| formula | space group | case | functional | remark | result |
|---|---|---|---|---|---|
| C19H24Br2N2O9 | #1 | - | ML-r²SCAN+rVV10 | - | hole effective mass mh* 12 m0 |
| crystalline Nb3W on amorphous Al2O3 with 2 O/nm² between them | - | - | ML-DFT-r2SCAN | a learned potential made the glass; this method failed a lab check | WF_eff 4.0 eV |
| Ta(111)/1L GaTe contact | - | - | ML-r²SCAN+rVV10 | - | unrelaxed interfacial cleavage energy 4.3 J/m2 |
| rhombohedral Bi(01-12)/rhombohedral LiNbO3(11-20) stack | - | - | ML-r²SCAN+rVV10 with HSE06 band edges | this method failed a lab check | electron Schottky barrier 0.8 eV |
| non-crystalline C–O (33 at.% C and 67 at.% O, density 2.895 g/cm³) | - | - | ML-r²SCAN+rVV10 | a learned potential made the glass | ΔE_form -1.0 eV atom⁻¹ |
| Ba-Th-Hg-Tl compound BaThHg2Tl2 | #11 | - | ML-DFT-PBEsol | - | shear elastic modulus 20 GPa |
| Ba8La15WO32 (barium lanthanum tungsten oxide) | #12 | - | ML-DFT-HSE06 | - | predicted bandgap 1.4 eV |
| Mg3V10Ga3C13 (magnesium vanadium gallium carbide) | #44 | - | ML-r²SCAN+rVV10 | - | enthalpy of formation -0.4 eV atom⁻¹ |
| Na2OS2Si | #31 | antisite Na on the S sublattice | ML-r²SCAN with HSE06 band edges | further charges may be stable | donor level (1+/0) above Ev 3.2 eV |
| Bi2KO6Sb | #146 | - | ML-DFT-HSE06 | - | electronic dielectric constant 4.4 |
| Tl(0001)/1L BiOCl contact | - | - | ML-r²SCAN+rVV10 with HSE06 band edges | this method failed a lab check | electron Schottky barrier -0.4 eV |
| Rb2LiYH6 | Fm-3m | (331) surface | ML-DFT-r2SCAN | - | surface energy per unit area 0.3 J/m2 |
| In0.5Ga0.5As0.9375Sb0.0625/In0.875Al0.125As0.3125P0.6875 heterojunction, coherently strained to (001)-oriented InP | - | - | ML-HSE06 + spin-orbit coupling | this method failed a lab check | conduction band offset (second layer relative to the first layer) 0.3 eV |
| Ni2Pt3O8 (nickel platinum oxide) | #12 | - | ML-r²SCAN+U | - | shear elastic modulus 58 GPa |
| FeIr6Sb2Sc3 | #191 | - | ML-DFT-r2SCAN | - | predicted bandgap 0.0 eV |
| Sr7W4O19 (strontium tungsten oxide) | #12 | Co atom occupying a W lattice site | an ML model of the study of a defect (r²SCAN, against HSE06's band edges) | further charges may be stable | defect formation enthalpy at mid-gap EF under the growth conditions most favourable to the defect 1.5 eV |
| Ca-La-Ni compound CaLa2Ni9 | #166 | - | ML-DFT-PBEsol | - | bulk modulus B 129 GPa |
| non-crystalline Zn-Ge-Y-O-N (cation ratio Zn:Ge:Y = 59:29:12, N/(N+O) = 0.47) | - | - | ML-r²SCAN with HSE06's shift | a learned potential made the glass; this method failed a lab check | predicted Tauc optical gap 2.6 eV |
| Ba2O2Se2Sn | #11 | (010)-oriented surface, from the bulk band edges | ML-DFT-HSE06 | - | ionization energy 5.8 eV |
| WC-terminated W2C(110) (ζ-Fe2N type)–Pd(111) interface | - | - | ML-r²SCAN+rVV10 | this method failed a lab check | interface separation energy 4.3 J/m2 |
| Sn(101)/1L WSSe (Se side down) contact | - | - | ML-r²SCAN+rVV10 | - | unrelaxed interfacial cleavage energy 0.4 J/m2 |
| La-Mg-Pd compound La2MgPd9 | #160 | - | ML-DFT-r2SCAN | - | shear elastic modulus 37 GPa |
| trigonal Te(10-10) deposited on tetragonal CuGaSe2(101) | - | - | ML-r²SCAN+rVV10 | this method failed a lab check | work of separation per unit area 0.3 J/m2 |
| β-Al0.5In0.25Ga1.25O3/β-Al1.5Ga0.5O3 on β-Ga2O3(−201) | - | - | an ML model of a dielectric-dependent hybrid + spin-orbit coupling | this method failed a lab check | valence band offset (first layer relative to the second layer) 0.5 eV |